Within ML-r2SCAN+rVV10, the interface between Be(0001) and Y₂Si₂O₇(110) (remark: this method failed a lab check) is found to have an interface separation energy of 0.9 J/m^2.
Nb₄Ba₅O₁₅ (P6₃mc) was studied in ML-HSE06 hybrid DFT, where its estimated bandgap equals 4.3 eV.
amorphous Si39W33Hf28 oxynitride with 85% N was studied in ML-r2SCAN meta-GGA (remark: a learned potential made the glass), where its DC dielectric constant equals 17.
TaAl14 (P42/mnm) was studied in ML-r2SCAN meta-GGA, where its modulus of rigidity (G) equals 41 GPa.
USr₂LiS₅ (I4₁/acd) was studied in ML-HSEsol, where its static ε_r equals 16.
a (100)-oriented C₁₆H₁₈O₄ surface (I4̄3d) (from the bulk band edges) was studied in ML-HSE06 hybrid DFT, where its ionisation energy equals 6.2 eV.
Within ML-r2SCAN+rVV10, Ge₃SbSe₆ (Pmmn) is found to have an unscreened plasma frequency of 2.2 eV.
I41md NbP(101) on P42/mnm TaO2(101), fit 2 was studied in ML-r2SCAN+rVV10 (remark: this method failed a lab check), where its work of separation per unit area equals 2.6 J/m^2.
Within an ML model of a dielectric-dependent hybrid+SOC, the YInO₃/PbTi₀.₅Hf₀.₅O₃ heterojunction, strained to CaTiO₃ (001) (remark: this method failed a lab check) is found to have a valence band offset E_v(first layer) − E_v(second layer) of -0.8 eV.
Within ML-r2SCAN, quasi-harmonic to first order, Tl₅Ni₂Sc₄ (P2/m) is found to have a r2SCAN-calculated average linear thermal expansivity at room temperature of 16 ppm/°C.
Neutral V_Ga in GaPd₂Th (Pnma) (gallium-rich environment) was studied in ML-r2SCAN meta-GGA, where its energy of formation equals 2.0 eV.
Within ML-r2SCAN meta-GGA, ZnNdSbO (C2/c) is found to have a mean κ_lat at room temperature with no phonon–isotope scattering (r2SCAN phonon BTE) of 2.6 W/(m·K).
Within ML-r2SCAN with HSE06 band edges, Sn on Sc's site in Sc2SnO5 (Cmcm) (remark: further charges may be stable) is found to have a (+1/0) charge transition level above the VBM of 4.6 eV.
Within ML-r2SCAN meta-GGA, Pu₃RbCs₂O₁₂ (R3̄m) is found to have a hole effective mass m_p* of 7 m₀.
Ni_Zr in Zr₃Sr₂O₈ (C2/m) was studied in ML-HSE06 hybrid DFT (remark: further charges may be stable), where its (0/-1) charge transition level above the VBM equals 1.7 eV.
Within ML-r2SCAN with HSE06 band edges, Cr on AlGaN2(0001) (remark: this method failed a lab check) is found to have an E_c − E_F at the interface of 1.5 eV.
AgPaCl6 (C2/m) was studied in ML-r2SCAN+rVV10, where its hole effective mass m_p* equals 1.7 m₀.
Within ML-r2SCAN+U, AlBa₂O₃F (P4/nmm) is found to have a hole effective mass m_p* of 1.6 m₀.
Within ML-r2SCAN+rVV10 with HSE06 band edges, O_P in indium phosphide (P6₃mc) (remark: further charges may be stable) is found to have a (+1/0) charge transition level above the VBM of 1.1 eV.
Within ML-r2SCAN+rVV10 with HSE06 band edges, Bi₂Te₃(0001) [R3̄m] contacted by V₃Si(110) [Pm3̄n] (remark: this method failed a lab check) is found to have an E_c − E_F at the interface of -0.5 eV.
Within ML-r2SCAN+rVV10, germanium-antimony-sulfur glass (28 at.% Ge, 20 at.% Sb and 52 at.% S) (remark: a learned potential made the glass) is found to have a modulus of elasticity in tension of 26 GPa.
Within ML-r2SCAN meta-GGA, Na11Zr24N36 (P-31m) is found to have a formation energy from the elements of -1.6 eV/atom.
Sr₃Ba₄C₃O₁₅ (P2₁/m) was studied in ML-r2SCAN meta-GGA, where its mean κ_lat at room temperature with no phonon–isotope scattering (r2SCAN phonon BTE) equals 0.8 W/(m·K).
Within ML-r2SCAN with HSE06 band edges, Pb_Bi in orthorhombic bismuth metasilicate (Cmc2₁) (remark: further charges may be stable) is found to have a (0/-1) charge transition level above the VBM of 1.1 eV.